A fitted model's guesses for real and hypothetical materials (not calculations).

With ML-DFT-r2SCAN, we obtain for Co2Pd6B in Fm-3m a bare plasma frequency ωpl of 3.62 eV. With ML-DFT-r2SCAN, we obtain for Mg10Zr2Al5Rh13 in Cmmm a bare plasma frequency ωpl of 3.34 eV. Calculations on Nb2Sn3C in P-3m1 with ML-DFT-r2SCAN yield a bare plasma frequency ωpl of 5.45 eV. With ML-DFT-r2SCAN, we obtain for TiGe14Bi17 in P-3 a bare plasma frequency ωpl of 2.07 eV. With ML-DFT-r2SCAN, we obtain for TiRh4Al in R-3m a bare plasma frequency ωpl of 4.16 eV. Calculations on Ca26Cu7Sn3Ru7 in C2/m with ML-DFT-r2SCAN yield a bare plasma frequency ωpl of 1.63 eV. Calculations on Sc4Ni3Al16 in P4/mmm with ML-DFT-r2SCAN yield a bare plasma frequency ωpl of 3.15 eV. With ML-DFT-r2SCAN, we obtain for MgPd3Al in P2/m a bare plasma frequency ωpl of 5.85 eV.